Surrogate-model predictions

According to ML-predicted r2SCAN+rVV10, I4/mmm La2BiO2(101) on P6/mmm NdGa2(0001) has a work of separation of 1.9 J m-2. At the ML-predicted r2SCAN+rVV10 level, orthorhombic Co2Si(001) covered by orthorhombic Nb3B4(101) shows a work of separation of 4.8 J m-2. At the ML-predicted r2SCAN+rVV10 level, monoclinic HfO2(10-1) covered by tetragonal BaAu2O4(100) shows a work of separation of 2.3 J m-2. According to ML-predicted r2SCAN+rVV10, trigonal MgO2H2(0001) covered by orthorhombic HfSi2(010) (remark: this method failed a lab check: work of separation) has a work of separation of 0.3 J m-2. According to ML-predicted r2SCAN+rVV10, orthorhombic Pd2B(101) covered by hexagonal Pt2B(0001) has a work of separation of 3.4 J m-2. According to ML-predicted r2SCAN+rVV10, P4132 Mo3Al2C(110) on Pnma Rb2ZnCl4(001) (remark: this method failed a lab check: work of separation) has a work of separation of 0.7 J m-2. According to ML-predicted r2SCAN+rVV10, trigonal La2O2Se(0001) covered by monoclinic Ta2Se3(10-1) (remark: this method failed a lab check: work of separation) has a work of separation of 0.8 J m-2. According to ML-predicted r2SCAN+rVV10, hexagonal ZrB2(0001) covered by L10 NbIr(100) has a work of separation of 6.3 J m-2. At the ML-predicted r2SCAN+rVV10 level, rhombohedral KLaTe2(10-14) covered by cubic TaN(100) (remark: this method failed a lab check: work of separation) shows a work of separation of 1 J m-2. According to ML-predicted r2SCAN+rVV10, orthorhombic Hf3AlN(010) covered by hexagonal Nd(0001) has a work of separation of 2.8 J m-2. According to ML-predicted r2SCAN+rVV10, Fm-3m HfN(100) on I-42m Cu2HgSiTe4(001) (remark: this method failed a lab check: work of separation) has a work of separation of 1.4 J m-2. At the ML-predicted r2SCAN+rVV10 level, tetragonal CsAgO(110) covered by β-MoTe2(001) (remark: this method failed a lab check: work of separation) shows a work of separation of 0.4 J m-2. At the ML-predicted r2SCAN+rVV10 level, orthorhombic AlInN2(100) [wurtzite (11-20)] covered by fcc Cu(110) (remark: this method failed a lab check: work of separation) shows a work of separation of 2.1 J m-2. At the ML-predicted r2SCAN+rVV10 level, cubic NbN(100) covered by hexagonal Mg(10-10) shows a work of separation of 1.5 J m-2. At the ML-predicted r2SCAN+rVV10 level, rhombohedral B(01-12) covered by tetragonal HfO2(001) shows a work of separation of 3 J m-2. At the ML-predicted r2SCAN+rVV10 level, tetragonal NbPd3(101) covered by cubic Laves phase ZrW2(111) shows a work of separation of 5.4 J m-2. At the ML-predicted r2SCAN+rVV10 level, rock-salt MgO(100) covered by cubic ScN(100) shows a work of separation of 0.6 J m-2. According to ML-predicted r2SCAN+rVV10, paraelectric BaAl2O4(10-10) covered by hexagonal TiB2(0001) (remark: this method failed a lab check: work of separation) has a work of separation of 2.5 J m-2. At the ML-predicted r2SCAN+rVV10 level, tetragonal BaTiO3(110) covered by tetragonal AgInS2(110) shows a work of separation of 1.2 J m-2. According to ML-predicted r2SCAN+rVV10, tetragonal BaSrTi2O6(100) [perovskite (110)] covered by cubic YNiBi(110) has a work of separation of 1.4 J m-2. According to ML-predicted r2SCAN+rVV10, orthorhombic Hf3AlN(021) covered by tetragonal NbAs(001) has a work of separation of 4.3 J m-2. At the ML-predicted r2SCAN+rVV10 level, B-ended CuAl2-type Mo2B(001) with a Rh(111) overlayer (remark: this method has passed no lab check, and failed one on pairs that react) shows a work of separation of 5 J m-2. At the ML-predicted r2SCAN+rVV10 level, fcc Rh(111) covered by orthorhombic PdGe(011) shows a work of separation of 3.2 J m-2. According to ML-predicted r2SCAN+rVV10, rhombohedral Y2C(10-14) covered by hexagonal Nb3Te4(10-10) has a work of separation of 1.8 J m-2.